# A fitted model's guesses for known or invented materials

TiNi14Ga intermetallic [P4/mmm, No. 123]; ML-r²SCAN; plasma energy: 3.40 eV
gallium copper scandium sulfide GaCuScS3 [Cmcm, No. 63], vacant Cu site; ML-r²SCAN with HSE06 band edges (remark: further charges may be stable); (0/-1) level relative to the valence band maximum: 0.04 eV
double perovskite CaBa2TeO6(1 1 1) surface, from the bulk band edges; ML-r²SCAN+U; IP: 3.46 eV
terbium niobium oxide Tb3NbO7 [C222_1, No. 20]; ML-r²SCAN; static dielectric constant κ: 28.0
rubidium cerium selenide Rb2CeSe3 [C2/m, No. 12]; ML-r²SCAN+rVV10; electron effective mass: 46 mₑ
CaGa4O7(100) (C2/c) covered by TiN(100) (Fm-3m); ML-r²SCAN+rVV10 with HSE06 band edges (remark: this method failed a lab check); Schottky barrier Φ_n: 0.70 eV
Pn-3m SiC2N4(111) on C2/m In2Ge2O7(010); ML-r²SCAN+rVV10 (remark: this method failed a lab check); ideal work of separation: 1.34 J/m²
Ti4AgTe3Au [C2]; ML-r²SCAN; formation energy per atom: -0.54 eV/atom
K2CdO2 [Pbcn], Br on O's site, in the growth that favours it most; ML-r²SCAN with HSE06 band edges (remark: further charges may be stable); formation energy with the Fermi level at midgap: 1.10 eV
Y3Cu4P36Rh8 [P1]; ML-r²SCAN; bulk resistivity at room temperature: 164 uOhm cm
a-Al2O3 with a largely disordered NiZr overlayer, with 7 O/nm² at the interface; ML-r²SCAN (remark: a learned potential made the glass; this method failed a lab check); effective work function: 3.71 eV
Ni9S2Si [P-3m1, No. 164]; ML-r²SCAN; elastic shear modulus: 67 GPa
Ca2SiO4 [I4/mmm, No. 139], Ru replacing Si, under the most favorable growth conditions for the defect; ML-r²SCAN with HSE06 band edges (remark: further charges may be stable); formation energy with the Fermi level at midgap: 0.29 eV
AgMg2InSe4 [Cm]; ML-r²SCAN; static dielectric constant κ: 9.3
GaAs0.3125Sb0.6875/ZnSe0.3125Te0.6875 on InP(001); ML-HSE06 + spin-orbit coupling (remark: this method failed a lab check); valence band lineup (GaAs0.3125Sb0.6875 measured from ZnSe0.3125Te0.6875): 0.78 eV
1L-SnO/V(110); ML-r²SCAN+rVV10; unrelaxed work of separation W_sep: 1.79 J/m²
silver gallium chloride AgGaCl3 [Pnma, No. 62]; ML-HSE06; predicted electronic band gap: 3.72 eV
Hf4C3N [C2/m, No. 12]; ML-r²SCAN; bulk resistivity at room temperature: 12.0 uOhm cm
amorphous Sb13Se74Te13; ML-r²SCAN+rVV10 (remark: a learned potential made the glass); ΔE_f: 0.03 eV/atom
amorphous (Ga2O3)0.716(Al2O3)0.119(MgO)0.165; ML-r²SCAN (remark: a learned potential made the glass); formation energy E_f: -2.41 eV/atom
potassium sodium plutonium oxide K2NaPuO5 [Immm, No. 71]; ML-r²SCAN; ε_∞: 3.53
nickel gallium germanide Ni4Ga3Ge [R3, No. 146]; ML-r²SCAN; bulk resistivity at room temperature: 14.1 uOhm cm
amorphous Ge51Te49 (at.%); an ML model of a learned potential; mass per unit volume: 5.35 g/cm3
radium lanthanum aluminum oxide RaLa2Al2O7 [Cmcm, No. 63], (0 1 0)-oriented surface; ML-r²SCAN; IP: 3.85 eV